{"formula": "CoSrF4", "sg": "I4_1/a", "xc": "ML-r2SCAN+U and HSE06", "IR intensity of the most intense mode [km/mol]": 467}
{"formula": "gallium sesquisulfide", "sg": "Cc", "xc": "ML-r²SCAN", "IR intensity of the most intense mode [km/mol]": 311}
{"formula": "Mg3Ga2N4", "sg": "C2/m", "xc": "ML-r²SCAN", "IR intensity of the most intense mode [km/mol]": 1755}
{"formula": "C2S", "sg": "P1", "xc": "ML-r²SCAN", "IR intensity of the most intense mode [km/mol]": 479}
{"formula": "SrNbO3Cl", "sg": "Pnma", "xc": "ML-r²SCAN", "IR intensity of the most intense mode [km/mol]": 1593}
{"formula": "Bi7DyS8O4", "sg": "Cmc2_1", "xc": "ML-r2SCAN+rVV10 and r2SCAN", "IR intensity of the most intense mode [km/mol]": 3683}
{"formula": "Sr2NaIO6", "sg": "P2_1/c", "xc": "ML-r²SCAN", "IR intensity of the most intense mode [km/mol]": 668}
{"formula": "Ac3TeO9B", "sg": "P6_3", "xc": "ML-r²SCAN", "IR intensity of the most intense mode [km/mol]": 2356}
{"formula": "IrNaP2S6", "sg": "C2", "xc": "ML-r2SCAN+rVV10 and PBEsol+U", "IR intensity of the most intense mode [km/mol]": 659}
{"formula": "Cs2As2OF10", "sg": "P2_1/m", "xc": "ML-r²SCAN", "IR intensity of the most intense mode [km/mol]": 458}
{"formula": "SnAl2Er2S8", "sg": "Cmc2_1", "xc": "ML-r²SCAN", "IR intensity of the most intense mode [km/mol]": 956}
{"formula": "Ba3Zn3TeO14V2", "sg": "P321", "xc": "ML-r²SCAN", "IR intensity of the most intense mode [km/mol]": 2807}
{"formula": "CuGe2AlS4", "sg": "I-4", "xc": "ML-r²SCAN", "IR intensity of the most intense mode [km/mol]": 1119}
{"formula": "Ti3CaAl4O12", "sg": "P-1", "xc": "ML-r2SCAN+U and HSE06", "IR intensity of the most intense mode [km/mol]": 2185}
{"formula": "CrSc2MnO6", "sg": "P2_1/c", "xc": "ML-r2SCAN+U and HSE06", "IR intensity of the most intense mode [km/mol]": 1349}
{"formula": "Er2OS2", "sg": "P2_1/c", "xc": "ML-r2SCAN and HSE06", "IR intensity of the most intense mode [km/mol]": 516}